# Approximate values from a learned model for known or invented materials

We ran ML-DFT-r2SCAN on tetragonal Al$_5$Ba$_9$Mn$_4$Sn$_2$Sr (P4/nmm, no. 129) and found that its interband ε2 (0.75 eV) is 22.1. We ran ML-r2SCAN+rVV10 on triclinic Cl$_3$F$_{21}$La$_{24}$P$_7$S (P$\bar{1}$, no. 2) and found that its interband ε2 (0.75 eV) is 15.9. When Al4Mg3Sn (Pmm2) is calculated with ML-DFT-r2SCAN, the interband ε2 (0.75 eV) is 84. We ran ML-DFT-r2SCAN on tetragonal Cd$_2$Os$_2$Zr$_3$ (I4/mmm, no. 139) and found that its interband ε2 (0.75 eV) is 32.2.